* cubic germanium telluride (100)/tetragonal Cu2ZnSiTe4 (001) interface: ML-r2SCAN+rVV10 with HSE06 band edges valence band discontinuity ΔEv (positive if higher in GeTe) 0.3 eV
* film of hexagonal tantalum disilicide (10-10) on tetragonal zinc silicon arsenide (100): ML-r2SCAN+rVV10 with HSE06 band edges (remark: this method failed a lab check) Ec − EF at the interface 1.2 eV
* R-3m Bi(01-12) on Pc Ag2ZnSiS4(010): ML-r2SCAN+rVV10 with HSE06 band edges (remark: this method failed a lab check) Ec − EF at the interface 1.3 eV
* (121) BeGa2SiAs4 surface (space group I-4): ML-DFT-r2SCAN E_surf 0.9 J/m²
* Rh(NO3)(OH)2 (space group P2_1): ML-DFT-HSE06 predicted electronic band gap 3.4 eV
* AgZnGaF6 (space group P-31c): ML-DFT-r2SCAN static k value 6.4
* (01-1) Na2Ba7O14 surface (space group P-1): ML-r2SCAN+U IP 3.6 eV
* C4H8Cl3NO (space group Cc), (101) surface, from the bulk band edges: ML-DFT-r2SCAN IP 6.8 eV